Estimates, from a fitted model

ML-estimated fundamental gap [electron-volts]:
TiGaKO₄, 4.55
Ca₃.₃₅Pr₀.₆₆Sb₀.₀₁Bi₂.₉₉, 0.29
Sr2V2Te2O11, 3.08
MgSr₂As₂, 1.57
Li₄.₃Cr₀.₇TeO₆, 2.70
Hg₄Al₂MgTe₈, 1.09
Hf0.2Y2Ti1.8O7, 3.64
Co₃Cs₂Se₄, 1.20
Re2PbSe0.08O7.92, 3.31
H₉IrN₃Cl₂.₉Br₀.₁, 2.91
Li₂Nb₀.₁₅Ru₀.₈₅O₃, 0.48
KAsSnS₄, 2.11
TiLiNa₃Te₄, 1.65
Ba3FeTe5, 0.47
Pt₆Cd₈Se₁₃S, 1.15
P4/nmm RbBiSO, 1.75